{"compound": "VO5As", "space_group": "Cc, no. 9", "method": "ML-DFT-r2SCAN", "high-frequency dielectric constant": 4.2}
{"compound": "WZrCr2O8", "space_group": "Cmmm, no. 65", "method": "ML-r²SCAN+U and HSE06", "high-frequency dielectric constant": 5.3}
{"compound": "Sn2AlCuP4", "space_group": "Pc, no. 7", "method": "ML-r²SCAN and r²SCAN+rVV10", "high-frequency dielectric constant": 12}
{"compound": "SbP3Se6", "space_group": "P2_1/m, no. 11", "method": "ML-DFT-r2SCAN", "r2SCAN-calculated ε_inf": 13}
{"compound": "MgYAgSe2S", "space_group": "Cmcm", "method": "ML-DFT-r2SCAN", "high-frequency dielectric constant": 7.1}
{"compound": "CsSbTeO6", "space_group": "P312, no. 149", "method": "ML-DFT-HSE06", "high-frequency dielectric constant": 2.8}
{"compound": "MgSi3S2", "space_group": "R-3m, no. 166", "method": "ML-DFT-HSE06", "high-frequency dielectric constant": 7.4}
{"compound": "Y2TbAs3O12", "space_group": "Cm, no. 8", "method": "ML-DFT-HSE06", "high-frequency dielectric constant": 3.1}
{"compound": "Ga2K2As2O7", "space_group": "P-3m1, no. 164", "method": "ML-DFT-HSE06", "high-frequency dielectric constant": 2.8}
{"compound": "LiHoSe2", "space_group": "R-3m", "method": "ML-DFT-HSE06", "high-frequency dielectric constant": 5.9}
{"compound": "Ca2Sn3O8", "space_group": "P63mc", "method": "ML-DFT-HSE06", "high-frequency dielectric constant": 3.3}
{"compound": "CdSr2Sb2", "space_group": "Cmc2_1, no. 36", "method": "ML-r²SCANh", "high-frequency dielectric constant": 9}
{"compound": "Zn3Se2S", "space_group": "P3m1", "method": "ML-DFT-r2SCAN", "r2SCAN-calculated ε_inf": 6.1}
{"compound": "Ga6Ca2SiSeS4", "space_group": "Pm, no. 6", "method": "ML-DFT-r2SCAN", "r2SCAN-calculated ε_inf": 9}
{"compound": "KNaSn2F10", "space_group": "P-1", "method": "ML-PBE0", "high-frequency dielectric constant": 1.9}
{"compound": "Mg6B4Sb6NCl3", "space_group": "P212121", "method": "ML-DFT-r2SCAN", "high-frequency dielectric constant": 7.1}
{"compound": "C17H19NO2", "space_group": "P2_1, no. 4", "method": "ML-DFT-r2SCAN", "high-frequency dielectric constant": 2.7}
{"compound": "OsNaK2C2N", "space_group": "Cmcm, no. 63", "method": "ML-DFT-HSE06", "high-frequency dielectric constant": 4.7}
{"compound": "InFeI2O8", "space_group": "P-3m1, no. 164", "method": "ML-r²SCAN+U", "high-frequency dielectric constant": 4.1}
{"compound": "Rb2Li10YSb3As2Se4", "space_group": "P-1", "method": "ML-DFT-r2SCAN", "r2SCAN-calculated ε_inf": 6.6}
{"compound": "In2Cs2P2O7", "space_group": "Imm2, no. 44", "method": "ML-DFT-HSE06", "high-frequency dielectric constant": 2.9}
{"compound": "VSr3RbO6", "space_group": "Pba2, no. 32", "method": "ML-DFT-r2SCAN", "high-frequency dielectric constant": 3.7}
{"compound": "HgLiAsSe4", "space_group": "I-4, no. 82", "method": "ML-DFT-r2SCAN", "r2SCAN-calculated ε_inf": 7.3}
{"compound": "Ra2RbCsP2", "space_group": "P3m1, no. 156", "method": "ML-DFT-r2SCAN", "r2SCAN-calculated ε_inf": 6.4}
{"compound": "AlTmO3", "space_group": "R3c, no. 161", "method": "ML-DFT-r2SCAN", "r2SCAN-calculated ε_inf": 3.8}
{"compound": "Na3Ca3AlP4", "space_group": "P63mc", "method": "ML-DFT-r2SCAN", "r2SCAN-calculated ε_inf": 6.3}
{"compound": "Cs2RbK(TeO3)2", "space_group": "P-3m1", "method": "ML-DFT-r2SCAN", "r2SCAN-calculated ε_inf": 2.8}
{"compound": "In2MgTe2S2", "space_group": "P1, no. 1", "method": "ML-DFT-HSE06", "high-frequency dielectric constant": 6.2}
{"compound": "V3CaO5", "space_group": "Cmcm, no. 63", "method": "ML-DFT-HSE06", "high-frequency dielectric constant": 6.8}
{"compound": "O3-Ni2Na3SbO6", "method": "ML-DFT-HSE06", "high-frequency dielectric constant": 3.4}
{"compound": "Ga4Nb2O11", "space_group": "P213", "method": "ML-DFT-r2SCAN", "high-frequency dielectric constant": 3.7}
{"compound": "K3Na3Ca6In2As8", "space_group": "Pnma", "method": "ML-DFT-r2SCAN", "high-frequency dielectric constant": 7.5}